Surrogate-model predictions

[ML-estimated HSE] β-gallia, complex formed by zinc replacing gallium and the vanadium interstitial: complex binding energy (energy cost of separating the pair) for (Zn(Ga)-vanadium(i))^{0} formed from Zn(Ga)^{-} + vanadium(i)^{+} = 0.73 eV